Estimates for ideal, clean interfaces

{"compound": "Pm-3m YbHg(110) on Pm-3m PbTiO3(100)", "method": "surrogate r2SCAN+rVV10", "remark": "this method failed a lab check: work of separation", "work of separation [J m-2]": 1.97}
{"compound": "Fm-3m Rh(111) on I4/mcm W2B(001)", "method": "surrogate r2SCAN+rVV10", "work of separation [J m-2]": 6.14}